Learned estimates of DFT results for real and hypothetical materials.

[ML-DFT-PBEsol] MnAl2 in Cm: room-temperature resistivity = 81 μΩ cm
[ML-r2SCAN+rVV10] Ba3SbAsS6 in Aea2: shear modulus = 16.2 GPa
[ML-r2SCAN with HSE06's shift] a-Si-Sn-O (cation ratio Si:Sn = 92:8) (remark: a learned potential made the glass; this method failed a lab check): predicted Tauc gap = 5.58 eV
[ML-DFT-r2SCAN] YbB6 in Pm-3 (remark: without LO-TO splitting): maximum zone-center phonon frequency (no LO-TO splitting) = 1342 cm⁻¹
[ML-DFT-r2SCAN] Al3Zr2N4 in C2/m, neutral N vacancy, N-rich: E_f = 3.50 eV
[ML-r2SCAN+U] BaCo₂RuO₅ in Cm: enthalpy of formation = -1.65 eV per atom
[ML-r2SCAN with HSE06 band edges] AgGaO₂ in I4̄2d, point defect Ga_O, Δμ at the growth limit of lowest defect ΔH_f (remark: further charges may be stable): E_form (E_F at midgap) = 4.44 eV
[ML-DD-RSH-CAM] BiGaTeO6 in P312, Sn on Ga's site (remark: further charges may be stable): (+/0) CTL above the VBM = 3.74 eV
[ML-r2SCAN+rVV10] PdBi₂ contact to monolayer SnS₂: W_ad (unrelaxed) = 0.43 J m⁻²
[ML-DFT-PBEsol] MgB₃N₃Se in P2₁: enthalpy of formation = -1.12 eV per atom
[ML-DFT-HSE06] KSc₆Hf₂N₉ in P3̄m1: electronic part of the relative permittivity (ε_el) = 7.30
[ML-DFT-r2SCAN] TaNi₂ on a SiGe (110) substrate: areal energy density of the interface = 0.44 J m⁻²
[an ML model of a dielectric-dependent hybrid with spin–orbit coupling] junction between LaLuO₃ and KNb₀.₅Ta₀.₅O₃, pseudomorphic on LaAlO₃(001) (remark: this method failed a lab check): valence-band offset (LaLuO₃ minus KTa₀.₅Nb₀.₅O₃) = 0.69 eV
[ML-r2SCAN+rVV10 with HSE06 band edges] cubic SrO (100)/rhombohedral AgScO₂ (011̄2) interface: valence-band offset (SrO minus AgScO₂) = -0.32 eV
[ML-DFT-r2SCAN] amorphous SiO₂/HfO₂ interface modified by an oxide layer of 50 at.% Cs and 50 at.% Te on a cation basis (remark: a learned potential made the glass; this method failed a lab check; the HfO2 is largely crystalline): ΔV_T = -1.497 V
[ML-r2SCAN+rVV10] amorphous Al77B23 oxynitride with 39% N (remark: a learned potential made the glass): density = 2.89 g/cc